Estimates from a network trained on simulations for real and hypothetical materials (not first-principles results):

Within ML-HSE06+SOC, the junction between GaAs and In0.125Ga0.875As0.6875P0.3125, (001) orientation, at the in-plane lattice constant of AlAs0.875Sb0.125 (remark: this method failed a lab check) is found to have a valence band offset ΔEv (positive if lower in In0.125Ga0.875As0.6875P0.3125) of 0.1 eV. Within ML-HSE06+SOC, the junction between In0.625Al0.375P0.375Sb0.625 and InP, (001) orientation, at the in-plane lattice constant of InP (remark: this method failed a lab check) is found to have a valence band offset ΔEv (positive if lower in InP) of 0.9 eV. Within ML-HSE06+SOC, Zn0.5625Cd0.4375Se/Zn0.4375Cd0.1875Mg0.375Se on InP(001) (remark: this method failed a lab check) is found to have a valence band offset ΔEv (positive if lower in Zn0.4375Cd0.1875Mg0.375Se) of 0.3 eV. the junction between InAs and MgSe, (001) orientation, at the in-plane lattice constant of InP was studied in ML-HSE06+SOC (remark: this method failed a lab check), where its valence band offset ΔEv (positive if lower in MgSe) equals 1.9 eV. the junction between Ge0.96875Sn0.03125 and Si, (001) orientation, at the in-plane lattice constant of GaAs was studied in ML-HSE06+SOC (remark: this method failed a lab check), where its valence band offset ΔEv (positive if lower in Si) equals 0.7 eV. Within ML-HSE06+SOC, the junction between AlAs0.375Sb0.625 and Al0.25Ga0.75As0.6875Sb0.3125, (001) orientation, at the in-plane lattice constant of GaSb (remark: this method failed a lab check) is found to have a valence band offset ΔEv (positive if lower in Al0.25Ga0.75As0.6875Sb0.3125) of -0.3 eV. the junction between In0.9375Al0.0625As0.9375Sb0.0625 and In0.0625Ga0.9375As0.3125Sb0.6875, (001) orientation, at the in-plane lattice constant of GaSb was studied in ML-HSE06+SOC (remark: this method failed a lab check), where its valence band offset ΔEv (positive if lower in In0.0625Ga0.9375As0.3125Sb0.6875) equals -0.5 eV. the junction between GaP0.1875Sb0.8125 and In0.3125Al0.6875As0.75Sb0.25, (001) orientation, at the in-plane lattice constant of Al0.75Ga0.25Sb was studied in ML-HSE06+SOC (remark: this method failed a lab check), where its valence band offset ΔEv (positive if lower in In0.3125Al0.6875As0.75Sb0.25) equals 0.5 eV. Within ML-HSE06+SOC, the junction between In0.4375Ga0.5625As and In0.4375Ga0.5625As0.5625P0.4375, (001) orientation, at the in-plane lattice constant of In0.875Ga0.125As (remark: this method failed a lab check) is found to have a valence band offset ΔEv (positive if lower in In0.4375Ga0.5625As0.5625P0.4375) of 0.1 eV. Within ML-HSE06+SOC, InAs/ZnSe0.3125Te0.6875 on Zn0.625Cd0.375Se(001) (remark: this method failed a lab check) is found to have a valence band offset ΔEv (positive if lower in ZnSe0.3125Te0.6875) of 0.3 eV. Within ML-HSE06+SOC, GaAs0.875Sb0.125/Al0.375Ga0.625As0.9375Sb0.0625 on GaAs(001) (remark: this method failed a lab check) is found to have a valence band offset ΔEv (positive if lower in Al0.375Ga0.625As0.9375Sb0.0625) of 0.3 eV. Within ML-HSE06+SOC, InAs0.375P0.625/In0.5Al0.25Ga0.25P on InP(001) (remark: this method failed a lab check) is found to have a valence band offset ΔEv (positive if lower in In0.5Al0.25Ga0.25P) of 0.2 eV. the junction between GaAs0.125P0.875 and In0.875Ga0.125As, (001) orientation, at the in-plane lattice constant of AlAs was studied in ML-HSE06+SOC (remark: this method failed a lab check), where its valence band offset ΔEv (positive if lower in In0.875Ga0.125As) equals -0.5 eV. the junction between In0.375Ga0.625N and GaN, (0001) orientation, at the in-plane lattice constant of In0.375Ga0.625N was studied in ML-HSE06+SOC (remark: this method failed a lab check), where its valence band offset ΔEv (positive if lower in GaN) equals 0.1 eV. the junction between AlAs0.8125Sb0.1875 and GaAs0.125P0.875, (001) orientation, at the in-plane lattice constant of GaAs0.5625P0.4375 was studied in ML-HSE06+SOC (remark: this method failed a lab check), where its valence band offset ΔEv (positive if lower in GaAs0.125P0.875) equals 0.3 eV. Within ML-HSE06+SOC, the junction between GaAs and AlSb, (001) orientation, at the in-plane lattice constant of GaSb (remark: this method failed a lab check) is found to have a valence band offset ΔEv (positive if lower in AlSb) of 0.2 eV.